Estimated by a model fitted to DFT

P6/mmm LaGa2(10-12) on P4/nmm SrTiN2(001) by ML-estimated r²SCAN+rVV10 (remark: this method failed a lab check: work of separation) → ideal work of separation (W_sep) 1.01 J/m²
fcc Co(110)/tetragonal Ta5Si3(110) junction by ML-estimated r²SCAN+rVV10 → ideal work of separation (W_sep) 5.11 J/m²
tetragonal Mn2Au(001)/tetragonal HfO2(001) junction by ML-estimated r²SCAN+rVV10 (remark: this method failed a lab check: work of separation) → ideal work of separation (W_sep) 1.56 J/m²
cubic LaMg(100)/hexagonal Cr2AlC(0001) junction by ML-estimated r²SCAN+rVV10 → ideal work of separation (W_sep) 2.82 J/m²
CsCl-type PrCd(110)/rhombohedral LaAlO3(10-14) junction by ML-estimated r²SCAN+rVV10 (remark: this method failed a lab check: work of separation) → ideal work of separation (W_sep) 1.74 J/m²
hexagonal WB2(0001)/tetragonal AgGaSe2(103) junction by ML-estimated r²SCAN+rVV10 (remark: this method failed a lab check: work of separation) → ideal work of separation (W_sep) 2.72 J/m²
tetragonal V3B2(201)/rhombohedral KLuS2(10-14) junction by ML-estimated r²SCAN+rVV10 (remark: this method failed a lab check: work of separation) → ideal work of separation (W_sep) 1.31 J/m²
tetragonal BaWO4(001)/orthorhombic PbBi2S4(001) junction by ML-estimated r²SCAN+rVV10 → ideal work of separation (W_sep) 0.42 J/m²
orthorhombic IrGe(011)/cubic YIr2(110) junction by ML-estimated r²SCAN+rVV10 → ideal work of separation (W_sep) 3.66 J/m²
L10 NbIr(101)/orthorhombic P(010) junction by ML-estimated r²SCAN+rVV10 (remark: this method failed a lab check: work of separation) → ideal work of separation (W_sep) 2.55 J/m²
cubic AcH2(110)/TiSi2(010) [Cmcm] junction by ML-estimated r²SCAN+rVV10 → ideal work of separation (W_sep) 1.67 J/m²
MAX-phase Ti2AlN(0001)/rhombohedral NaTmS2(10-14) junction by ML-estimated r²SCAN+rVV10 (remark: this method failed a lab check: work of separation) → ideal work of separation (W_sep) 2.06 J/m²